{"compound": "tetragonal Mg2SnAs2Se", "space_group": "I-4m2", "method": "ML-HSE06", "estimated energy gap [eV]": 1.32}
{"compound": "Ti (0001) deposited on YOF (0001)", "method": "ML-r2SCAN+rVV10 with HSE06 band edges", "n-type barrier height [eV]": 1.89}
{"compound": "Al (111) deposited on LaScO3 (100)", "method": "ML-r2SCAN+rVV10 with HSE06 band edges", "n-type barrier height [eV]": 1.70}
{"compound": "triclinic C16H4As4Co4", "space_group": "P-1", "method": "ML-r2SCAN+rVV10", "conduction-band effective mass [mₑ]": 1.98}
{"compound": "monoclinic Ba4LaPSe4", "space_group": "Pm", "method": "ML-HSE06", "estimated energy gap [eV]": 1.56}
{"compound": "trigonal Pd2Ru3Sn (10-13)", "space_group": "P-3m1", "method": "an ML model of the study of adsorption in HSE06+D4 (starting from r2SCAN's structures)", "OH adsorption energy (HSE06+D4) [eV]": -0.19}
{"compound": "orthorhombic Pr2ZrSe5", "space_group": "Pnma", "method": "ML-r2SCAN", "conduction-band effective mass [mₑ]": 0.76}
{"compound": "Al (111) deposited on RuO2 (101)", "method": "ML-r2SCAN+rVV10", "remark": "this method failed a lab check", "work of separation (WoS) [J/m²]": 3.49}
{"compound": "tetragonal Y5NbVGaC2", "space_group": "P4mm", "method": "ML-r2SCAN, quasi-harmonic to first order", "mean linear thermal expansion coefficient at 300 K from r2SCAN [×10⁻⁶ K⁻¹]": 7.9}
{"compound": "I41/a BaWO4(001) on C2/m MnPS3(001)", "method": "ML-r2SCAN+rVV10 with HSE06 band edges", "valence-band offset (BaWO4 minus MnPS3) [eV]": -1.22}
{"compound": "F-43m CdSe(110) on C2/c Nb2O5(100)", "method": "ML-r2SCAN+rVV10 with HSE06 band edges", "valence-band offset (CdSe minus Nb2O5) [eV]": 2.53}
{"compound": "monoclinic Ba3As14", "space_group": "P21/c", "system": "arsenic-site sulfur", "method": "ML-r2SCAN+rVV10 with HSE06 band edges", "remark": "further charges may be stable", "(-/0) level relative to the valence band maximum [eV]": 1.30}
{"compound": "melt-quenched amorphous Ga12As66Se22 (at.%)", "method": "ML-r2SCAN+D3", "remark": "a learned potential made the glass", "estimated Eg (without band tails) [eV]": 1.43}
{"compound": "cubic La2FeAl6", "space_group": "Fm-3m", "method": "ML-PBEsol", "estimated energy gap [eV]": 0.00}
{"compound": "tetragonal Ti3Cr3B8W3", "space_group": "P4/mmm", "method": "ML-r2SCAN", "ΔEf [eV per atom]": -0.65}
{"compound": "cubic Cs4PbU3S12 (100)", "space_group": "Im-3m", "system": "from the bulk band edges", "method": "ML-HSE06", "VBM depth below vacuum [eV]": 4.75}
{"compound": "monolayer ZrSe3 on NbN(100)", "method": "ML-r2SCAN+rVV10", "unrelaxed W_sep [J/m²]": 2.18}
{"compound": "Sc2NiPd3Al4", "space_group": "P-4m2", "method": "ML-r2SCAN", "ωp [eV]": 4.74}
{"compound": "monoclinic Na2CrZrSe4", "space_group": "P2/m", "method": "ML-r2SCAN", "shear modulus G [GPa]": 29.8}
{"compound": "RaSr2F6", "space_group": "I4/mmm", "system": "F vacancy", "method": "ML-HSE06", "remark": "further charges may be stable", "(0/+) level relative to the valence band maximum [eV]": 7.16}
{"compound": "monoclinic Li2BiSbO6", "space_group": "P2/c", "method": "ML-HSE06", "estimated energy gap [eV]": 2.78}
{"compound": "triclinic C12H9ClN2O4 (010)", "space_group": "P-1", "system": "from the bulk band edges", "method": "ML-HSE06", "VBM depth below vacuum [eV]": 6.11}
{"compound": "Ga (010) deposited on YF3 (001)", "method": "ML-r2SCAN+rVV10 with HSE06 band edges", "n-type barrier height [eV]": 4.17}
{"compound": "bilayer ZnBi2O4", "method": "ML-r2SCAN+rVV10", "remark": "this method failed a lab check", "interlayer separation energy [J/m²]": 0.448}